This document contains no calculations or measurements, only machine-learned estimates of what each named method would give. Some random noise has been added.

At the ML-r²SCAN+rVV10 level, the film-substrate work of separation (including relaxation, with the impurity remaining on the surface where it is more stable) for an interface holding N at an areal density of 5.0 nm^-2 between K(110) and TiC(110) (remark: this method has passed no lab check, and failed one on pairs that react) is 1.4 J m-2.
For Ta on Ge's site next to Ti on Ge's site in rutile GeO2 (P42/mnm), the binding energy of the complex (energy cost of separating the pair) for neutral defects expected from ML-HSE is about 0.9 eV.
If you need the complex binding energy (neutral pair from neutral constituents, positive = bound) for Ni_Ge–Hf_Ge in zinc-blende Si₀.₅Ge₀.₅ (F4̄3m, ordered arrangement of the alloy atoms), ML-HSE gives about 0.7 eV.
Result for the Nb(110)/N-terminated Ta$_{2}$N($\bar{1}$2$\bar{1}$1) interface after the addition of 11.8 atoms/nm² of Cl (remark: this method has passed no lab check, and failed one on pairs that react), ML-r²SCAN+rVV10 level, relaxed work of separation (impurity left on the energetically preferred surface): 1.11 J m-2.
Checked the ML-r²SCAN work of separation (relaxed separated slabs minus the joined interface, per unit area, with the impurity on its preferred side) for Cu(111) on HfSiO$_{4}$(100) with 3.8 atoms of B per square nanometre where the two meet (remark: not checked against measurements) and got 0.5 J m-2.
Within ML-HSE, the complex binding energy (positive if bound) for neutral defects for the W-Na pair (W(Al)–Na(i)) in B3 aluminum arsenide comes to 0.6 eV.
In ML-r²SCAN, the interfacial segregation energy associated with Ti$_{0.6}$Zn$_{0.4}$O$_{1.6}$ on SiGe(100) with the F_i defect at the interface (remark: an idealized interface; a learned potential made the glass) is -1.7 eV.
When a nearest-neighbor W$_\text{Si}$–Ta$_\text{i}$ pair in diamond cubic silicon is treated with ML-HSE, the E$_{bind}$ for neutral defects (energy released on pairing) is about 2.7 eV.
For a single Ag interstitial at the Si(100) face beneath a layer of TaSn$_{2}$ (remark: an idealized interface), we find the ML-r²SCAN segregation energy per dopant atom to be about -2.75 eV.
Turning to Pd at a site normally held by W immediately neighbouring the Cl adatom in 1L-WSe$_{2}$, the ML-HSE pair stabilization energy (energy saved by combining two neutral defects into a neutral complex) amounts to about 1.5 eV.
Evaluating the segregation energy (negative when the best interface site is more stable than a site inside the semiconductor) for a single S atom replacing Ge at the Yb$_{3}$Si$_{5}$/Ge(100) interface (remark: an idealized interface) with ML-r²SCAN gives -2.3 eV.
At the ML-HSE level, the association energy (positive if bound) for neutral pair from neutral constituents for a pair made of an interstitial O atom and a C substitutional on N in h-boron nitride is 2.1 eV.
